At the ML-r2SCAN+rVV10 level, the (10-1) surface of Sr2CaSnTe4 [P2/m] (from the bulk band edges) shows an electron affinity of 2.5 eV.
According to ML-DFT-HSE06, the (0 0 1) monoclinic CaBa$_2$O$_3$ surface [C2/c, #15] (from the bulk band edges) has an electron affinity of 0.3 eV.